Crystal; Functional; Valence offset (film less substrate) [eV]
RuAl₂ (111) [Fddd] grown on AgAlS₂ (101) [I4̄2d]; ML-r²SCAN+rVV10 with HSE06 band edges; 2.21
C (110) [Fd3̄m] grown on CdZnTe₂ (100) [P4̄m2] [zincblende (110)]; ML-r²SCAN+rVV10 with HSE06 band edges; -0.28
SrTiO₃ (100) [Pm3̄m] grown on MgO₂H₂ (0001) [P3̄m1]; ML-r²SCAN+rVV10 with HSE06 band edges; 0.78
HfO₂ (011) [Pbca] grown on CaNb₂O₆ (100) [Pbcn]; ML-r²SCAN+rVV10 with HSE06 band edges; 0.39